Surrogate-model predictions

Q: What does ML-predicted r2SCAN+rVV10 give for R-3m Sb2Te2Se(0001) on P3221 CaIr2P2(10-10)?
A: The W_sep is 0.9 J/m^2.

Q: What does ML-predicted r2SCAN+rVV10 give for cubic NbC(100)/fcc Ag(110)?
A: The W_sep is 1.6 J/m^2.

Task: estimate the ML-predicted r2SCAN+rVV10 result for Ta₂C(01−12) with an Au(001) overlayer (remark: this method has passed no lab check, and failed one on pairs that react).
Answer: W_sep 3.5 J/m^2

Q: What does ML-predicted r2SCAN+rVV10 give for B2 ErMg(111)/bcc W(111)?
A: The W_sep is 3.8 J/m^2.